Learned estimates of DFT results for known or invented materials:

## Sc4PdGa3 (space group P4/mmm)
ML-r2SCAN results
reflectivity at the bottom of the spectral dip: 47 %

## CaCuAlSi2 (space group I-4m2, no. 119)
ML-r2SCAN results
reflectivity at the bottom of the spectral dip: 44 %

## BaLa3Ru (space group Pm-3m, no. 221)
ML-r2SCAN results
reflectivity at the bottom of the spectral dip: 50 %

## In3Ga2Cu10Au30 (space group R3m, no. 160)
ML-r2SCAN results
reflectivity at the bottom of the spectral dip: 51 %

## KCuHfTe3 (space group Cmcm, no. 63)
ML-r²SCAN+rVV10 results
reflectivity at the bottom of the spectral dip: 28 %

## Ba2Al4VZn2 (space group P4/mmm, no. 123)
ML-r2SCAN results
reflectivity at the bottom of the spectral dip: 48 %

## Sc7InRh7Au (space group I-4m2, no. 119)
ML-r2SCAN results
reflectivity at the bottom of the spectral dip: 33 %

## SrMgPd2Zn2 (space group P-3m1, no. 164)
ML-r2SCAN results
reflectivity at the bottom of the spectral dip: 45 %

## Sr3Ni2Cu2P4 (space group P-3m1, no. 164)
ML-r2SCAN results
reflectivity at the bottom of the spectral dip: 28 %

## Mg14AgZn (space group P-6m2, no. 187)
ML-r2SCAN results
reflectivity at the bottom of the spectral dip: 81 %

## Sc2CdSn3 (space group Fmmm)
ML-r2SCAN results
reflectivity at the bottom of the spectral dip: 54 %

## CrAu6Al2 (space group Fmmm, no. 69)
ML-r2SCAN results
reflectivity at the bottom of the spectral dip: 55 %

## Ag2BSn4 (space group C2/m, no. 12)
ML-r2SCAN results
reflectivity at the bottom of the spectral dip: 66 %

## ScIn2Ni2 (space group P4/mbm, no. 127)
ML-r2SCAN results
reflectivity at the bottom of the spectral dip: 46 %

## Sr2In4Pt3Ge (space group P-4m2, no. 115)
ML-r2SCAN results
reflectivity at the bottom of the spectral dip: 53 %

## La5GaSe4 (space group Pmna, no. 53)
ML-r²SCAN+rVV10 results
reflectivity at the bottom of the spectral dip: 21 %

## Ba2Mg4SnIr3 (space group P-4m2, no. 115)
ML-r2SCAN results
reflectivity at the bottom of the spectral dip: 47 %

## BaPdSi (space group P-6m2, no. 187)
ML-r2SCAN results
reflectivity at the bottom of the spectral dip: 32 %

## VIr2Zn (space group P4/mmm, no. 123)
ML-r2SCAN results
reflectivity at the bottom of the spectral dip: 55 %

## Cu3SrS4 (space group I-42m, no. 121)
ML-r2SCAN results
reflectivity at the bottom of the spectral dip: 8 %

## Nb4Al4GaSnBC3 (space group Cm, no. 8)
ML-r2SCAN results
reflectivity at the bottom of the spectral dip: 46 %

## Sr2Pd3ZrGa4 (space group P-4m2, no. 115)
ML-r2SCAN results
reflectivity at the bottom of the spectral dip: 53 %

## Sr2CdAu4Zn3 (space group P-4m2, no. 115)
ML-r2SCAN results
reflectivity at the bottom of the spectral dip: 71 %

## Sc4GeTe2S (space group P6mm, no. 183)
ML-r2SCAN results
reflectivity at the bottom of the spectral dip: 33 %